A fitted model's guesses

With ML-hybrid DFT (HSE06), we obtain for In$_{2}$HfSe$_{3}$ (P2$_{1}$/m, no. 11) an estimated band gap of 0.19 eV.

With ML-r2SCAN+U, we obtain for LiFeSe(AsSe4) (Pnma) a hole mass of 2.11 m_e.